Estimates for ideal, clean interfaces

formula & method & work of separation [J/m²] \\
\hline
cubic NiMnSb (110) on top of bcc W (110) & surrogate r²SCAN+rVV10 & 3.72 \\
tetragonal ZnF$_2$ (101) on top of orthorhombic Te$_2$SO$_7$ (010) & surrogate r²SCAN+rVV10 & 0.27 \\